Estimates, from a fitted model

Columns: ML-estimated bulk modulus B [GPa]; ML-estimated formation enthalpy [eV/atom]
Cu8Ti is 140 -0.02
SiB4 is 170 -0.05
FePt4La is 180 -0.69
CoKBr3 is 17 -1.25
Ti4Ge7 is 130 -0.51
CrCe4As3O15 is 120 -2.79
Ti4Ta2O is 180 -0.85
YAlTeO6 is 160 -2.70
V2NbYGd4O15 is 130 -3.35
InP2Cu is 80 -0.21
SiCd2 is 63 0.02
K1.8Na0.2MgC2O6 is 55 -2.16
HgCr2MgSe5 is 64 -0.75
Nb2.97Mo0.03Ge0.9 is 170 -0.29
YbTe12 is 28 -0.23
Zn2LaSb2 is 59 -0.63